Task: estimate the ML-r2SCAN+rVV10 result for SrO (100) (Fm-3m) with a TaN (100) (Fm-3m) overlayer (remark: this method failed a lab check).
Answer: work of interfacial separation 0.89 J m⁻²

Q: What does ML-r²SCAN give for Zr21Y16N40 (R-3m)?
A: The shear modulus G is 130 GPa.

Q: What does ML-HSE give for non-crystalline La2O3-SiO2-TiO2-Ta2O5 (31 mol% TiO2, 23.9 mol% La2O3 and 5.2 mol% Ta2O5, balance SiO2) (remark: a learned potential made the glass)?
A: The estimated Eg including tail states is 4.80 eV.

Task: estimate the ML-r²SCAN result for Ru2Sc2La2KAs2O5 (I4/mmm).
Answer: ΔEf -2.62 eV/atom

Q: What does ML-r2SCAN+rVV10 with HSE06 band edges give for the ZrC (100)–monolayer PdS2 interface (remark: this method failed a lab check)?
A: The electron barrier height is 0.53 eV.

Q: What does ML-r2SCAN+rVV10 give for amorphous Hf67La33 oxynitride with 12% N (remark: a learned potential made the glass)?
A: The mass density ρm is 8.35 g/cm^3.

Task: estimate the ML-r2SCAN+rVV10 result for C12H21BrO3 (P-1).
Answer: ΔEf -0.27 eV/atom

Q: What does ML-r²SCAN give for Cr2TiGeC2 (P6_3/mmc) (remark: without LO-TO splitting)?
A: The highest optical phonon frequency at Γ is 715 cm⁻¹.

Q: What does an ML model of a dielectric-dependent hybrid + SOC give for the KNbO3/AgSb0.25Ta0.75O3 heterojunction grown on KTaO3(001) (remark: this method failed a lab check)?
A: The barrier height for holes going from the first layer to the second layer is -0.27 eV.

Task: estimate the ML-r²SCAN result for the neutral oxygen vacancy (V_O) in TaCa2O4 (I4/mmm) (O-rich).
Answer: E_form 5.75 eV

Task: estimate the ML-HSE result for the oxygen vacancy (V_O) in AuRb4OI (Cmcm) (remark: further charges may be stable).
Answer: trap level Et − Ev (0/-1) 2.22 eV

Q: What does ML-r2SCAN+rVV10 give for CsK3Rb4Na8S8 (P-1)?
A: The electron effective mass is 0.34 mₑ.

Q: What does ML-HSE give for a substitutional niobium impurity at the hafnium site (Nb_Hf) in Hf3GeO8 (P2) (remark: further charges may be stable)?
A: The trap level Et − Ev (+1/0) is 3.80 eV.

Q: What does ML-r2SCAN+rVV10 give for a bilayer of TiTeSe (remark: this method failed a lab check)?
A: The interlayer separation energy is 0.331 J m⁻².

Task: estimate the ML-GGA-PBEsol result for K3Pt3Si2Sr (P-62m).
Answer: compression modulus 42.4 GPa

Q: What does ML-r²SCAN give for the neutral dysprosium vacancy (V_Dy) in Dy2O2Se (P-3m1) (Dy-rich)?
A: The E_form is 10.92 eV.